# Values estimated by a neural network for materials that may not exist (not calculations)

| compound | space group | method | remark | result |
|---|---|---|---|---|
| Ta2NbIn2 | P4/mbm | ML-r2SCAN | - | B0 154 GPa |
| amorphous Si83Mg17 oxynitride with 29% N | - | ML-HSE06 | a learned potential made the glass | estimated band gap including tail states 4.57 eV |